Estimates from a network trained on simulations for materials that may not exist.

WCl3 in P1, at a temperature of 300 K
functional: ML-r2SCAN+U+rVV10
phonon thermal conductivity for a grain size of 100 nm: 0.8 W/m·K

Mn2CoKO6 in Cmcm
functional: ML-r2SCAN+U and HSE06
C12: 55 GPa

junction between InGaP (In content 50%) and Al0.75Ga0.25As0.0625P0.9375, (001) orientation, at the in-plane lattice constant of AlP0.625Sb0.375
functional: ML-HSE06 with spin–orbit coupling
predicted bandgap of Al0.75Ga0.25As0.0625P0.9375: 1.7 eV

NiReMgO4 in Imma
functional: ML-r2SCAN+U
valence-band separation Ev1 − Ev2 within the VBM spin channel: 0.04 eV

YLiBaTe3 in P2_1/m
functional: ML-r2SCAN+rVV10
energy distance from the lowest conduction band to the next: 0.5 eV

In4Ge4Sb2As7P3 in Pmc21
functional: ML-r2SCAN+rVV10 shifted to the HSE06 gap
direct absorption coefficient at 589 nm: 19 per μm

Ti10In4SiGe in P2/c
functional: ML-DFT-r2SCAN
B/G ratio: 1.9

CaMgSi in P4/nmm
functional: ML-r2SCAN shifted to the HSE06 gap
ideal PCE at 0.5 μm absorber thickness (direct transitions only): 8 %